Within ML-r²SCAN, La2Ag4BiAl3 (P4/mmm) is found to have a bulk modulus of 76 GPa.

melt-quenched amorphous C0.95H0.05 (2.359 g/cm3) was studied in ML-r²SCAN+rVV10 (remark: a learned potential made the glass), where its formation energy equals 0.55 eV/atom.

the Mg0.8Ti0.2O1.2/GaN interface was studied in ML-r²SCAN with hybrid band edges (remark: a learned potential made the glass; this method failed a lab check), where its electron barrier equals 1.28 eV.

Within ML-r²SCAN, melt-quenched amorphous Si0.48Al0.48La0.04OxNy (N/(N+O) = 0.37) (remark: a learned potential made the glass) is found to have an estimated gap with tail states of 3.25 eV.

Within ML-r²SCAN+rVV10 with HSE06 band edges, the Pt(111)/Mg-terminated KMgF3(001) (cubic perovskite structure) interface is found to have an electron barrier of 5.72 eV.

melt-quenched amorphous S77Ta19As4 was studied in ML-r²SCAN+rVV10 (remark: a learned potential made the glass), where its Young's modulus equals 22.1 GPa.

the cubic SrPd2(111)/body-centered tetragonal Pa(110) interface was studied in ML-r²SCAN+rVV10 (remark: this method failed a lab check), where its work of separation equals 2.22 J/m².

Within ML-r²SCAN+U, the (20-1) face of SrNi7Al16O32 (C2, No. 5) is found to have a surface energy of 1.56 J/m2.

Within ML-r²SCAN+rVV10, melt-quenched amorphous Zn60S25As8Te7 (remark: a learned potential made the glass) is found to have a Young's modulus of 56 GPa.

Within ML-r²SCAN with HSE06 band edges, interstitial hydrogen (H_i) in ordered Mg0.5Cd0.5SiP2 (I-4, No. 82) (in the growth limit that most favours this defect) (remark: further charges may be stable) is found to have a formation energy with Fermi level in mid gap of 1.37 eV.

Within ML-r²SCAN+rVV10 with HSE06 band edges, the Ti(0001)/ZrO2(001) (tetragonal zirconia structure) interface is found to have an electron barrier of 0.93 eV.

melt-quenched amorphous Si0.46Al0.43La0.11OxNy (N/(N+O) = 0.44) was studied in ML-r²SCAN (remark: a learned potential made the glass), where its static dielectric constant equals 10.4.

WTe2SO12 (R32, No. 155) was studied in ML-r²SCAN, where its static permittivity equals 27.6.

Within ML-r²SCAN+rVV10, ordered Rb4PaTe2.4Se1.6 (Pna21, No. 33) is found to have a mean electron mass of 9.4 m_e.

Hf2Ti4In2N (I4/mmm, No. 139) was studied in ML-r²SCAN, where its estimated band gap equals 0.00 eV.

melt-quenched amorphous S50Ge30Sb11Ga9 was studied in ML-HSE (remark: a learned potential made the glass), where its estimated gap without tail states equals 2.02 eV.